Neural-network predictions for known or invented materials (not simulated directly):

ML-r²SCAN with HSE06 band edges run on Cu2 Mo1 O4 [P-1, no. 2], Mg substitutional on Cu (remark: further charges may be stable) finished: (0/+) charge transition level above the VBM = 1.48 eV
ML-HSE06 run on Ca1 O8 P2 W1 [C2/m, no. 12], native O interstitial (remark: further charges may be stable) finished: (0/+) charge transition level above the VBM = 0.88 eV
ML-r²SCAN with HSE06 band edges run on magnesium sulphide [Fm-3m, no. 225], Al substitutional on Mg (remark: further charges may be stable) finished: (0/+) charge transition level above the VBM = 3.55 eV
ML-DD-RSH-CAM run on magnesia [P6_3mc, no. 186], native Mg interstitial (remark: further charges may be stable) finished: (0/+) charge transition level above the VBM = 7.31 eV
ML-DD-RSH-CAM run on calcium hafnium oxide [Pnma, no. 62], native Hf interstitial (remark: further charges may be stable) finished: (0/+) charge transition level above the VBM = 6.55 eV
ML-r²SCAN with HSE06 band edges run on bismuth pyrostannate [Fd-3m, no. 227], H interstitial defect (remark: further charges may be stable) finished: (0/+) charge transition level above the VBM = 3.13 eV
ML-r²SCAN+rVV10 with HSE06 band edges run on S5 Te1 [C2, no. 5], F substitutional on S (remark: further charges may be stable) finished: (0/+) charge transition level above the VBM = 0.52 eV
ML-r²SCAN+rVV10 with HSE06 band edges run on B1 Se3 Tl3 [P2_1/m, no. 11], Ge substitutional on B (remark: further charges may be stable) finished: (0/+) charge transition level above the VBM = 0.39 eV
ML-r²SCAN+rVV10 with HSE06 band edges run on RbCdCl3 [Pnma], Se on Cl's site (remark: further charges may be stable) finished: (0/+) charge transition level above the VBM = 1.79 eV
ML-r²SCAN with HSE06 band edges run on B1 In1 P2 [P-4m2, no. 115], Be substitutional on B (remark: further charges may be stable) finished: (0/+) charge transition level above the VBM = 0.01 eV
ML-HSE06 run on ordered Mg0.25Cd0.75O [P-43m, no. 215], Fe substitutional on Cd (remark: further charges may be stable) finished: (0/+) charge transition level above the VBM = 1.60 eV
ML-r²SCAN with HSE06 band edges run on Ca3Al2Si3O12 [Ia-3d], Fe on Si's site (remark: further charges may be stable) finished: (0/+) charge transition level above the VBM = 1.62 eV
ML-r²SCAN with HSE06 band edges run on ordered Ga0.5Al1.5O3 [P-1, no. 2], Nd substitutional on Ga (remark: further charges may be stable; 4f levels left out) finished: (0/+) charge transition level above the VBM = 1.00 eV
ML-r²SCAN with HSE06 band edges run on ordered Sc0.25Al0.75N [Cm, no. 8], vacant N site (remark: further charges may be stable) finished: (0/+) charge transition level above the VBM = 3.69 eV
ML-DD-RSH-CAM run on ScAsO4 [I41/amd], Se on As's site (remark: further charges may be stable) finished: (0/+) charge transition level above the VBM = 5.23 eV
ML-r²SCAN with HSE06 band edges run on F3 H2 Li1 [Pnma, no. 62], native F interstitial (remark: further charges may be stable) finished: (0/+) charge transition level above the VBM = 1.70 eV
ML-r²SCAN with HSE06 band edges run on strontium tin oxide [Pnma, no. 62], native O interstitial (remark: further charges may be stable) finished: (0/+) charge transition level above the VBM = 0.91 eV
ML-r²SCAN with HSE06 band edges run on Ge1 Li1 Nd1 O4 [Pbcn, no. 60], Zr substitutional on Nd (remark: further charges may be stable; 4f levels left out) finished: (0/+) charge transition level above the VBM = 4.85 eV
ML-HSE06 run on Ca1 Sc2 Te4 [Pnma, no. 62], Te on the Sc site (remark: further charges may be stable) finished: (0/+) charge transition level above the VBM = 0.36 eV
ML-HSE06 run on elemental silicon [Fd-3m, no. 227], H interstitial defect (remark: further charges may be stable) finished: (0/+) charge transition level above the VBM = 0.78 eV
ML-DD-RSH-CAM run on NbO(AsO4) [P4/n], Mo on As's site (remark: further charges may be stable) finished: (0/+) charge transition level above the VBM = 4.72 eV
ML-HSE06 run on ordered In0.5Al1.5O3 [P2_1/m, no. 11], C substitutional on O (remark: further charges may be stable) finished: (0/+) charge transition level above the VBM = 2.76 eV
ML-HSE06 run on Ca1 Cd4 Te5 [I-4m2, no. 119], vanadium substitutional on Ca (remark: further charges may be stable) finished: (0/+) charge transition level above the VBM = 0.62 eV